A fitted model's guesses for possibly hypothetical materials.

ML-r2SCAN with hybrid band edges run on a-Al0.9Sc0.1O1.5/4H-SiC (remark: a learned potential made the glass; this method failed a lab check) finished: electron barrier = 1.07 eV
ML-r2SCAN+U run on V2Co2ReO2F12 [P-1], at 300 K finished: isotopically pure lattice thermal conductivity = 3.4 W/(m K)
ML-r²SCAN run on tetragonal spinel CuRh2O4 (remark: without LO-TO splitting) finished: highest zone-center phonon = 613 cm-1
ML-DD-RSH-CAM run on MgZrNi2Bi2 [I-42d], interstitial H (remark: further charges may be stable) finished: transition level above valence band (+1/0) = 0.14 eV